# Properties predicted by machine learning for real and hypothetical materials (not simulated directly)

1. Hf₆Ta₂CN₃ in No. 10: ML-r2SCAN ε_2 at 5 eV excluding the intraband (Drude) term 7.88
2. Na₃SmRe₂Ba₂O₁₂ in No. 4: ML-HSE06 (remark: 4f moments left out) FM stabilisation energy against the most favourable competing order -4 meV per magnetic atom
3. Ce2CdIn3 in P3m1: ML-r2SCAN volume per atom 27.3 Å3/atom
4. Zr2Pd2AgAuGa2 in P-4m2: ML-r2SCAN lowest free-carrier plasma energy 4.19 eV
5. CsRbV6F18 in C2/m: ML-r²SCAN+U N(E_F) with SOC 0.243 per eV per atom
6. BaMnS₃ in No. 62: ML-r2SCAN transverse elastic wave velocity v_t 2.12 km/s
7. Y₄N₂Te₃ in No. 62: ML-r²SCAN+rVV10 estimated volume deformation potential of the minimum direct band gap 1.95 eV
8. MnCo₅N₂ in No. 55: ML-r2SCAN magnetization 0.457 T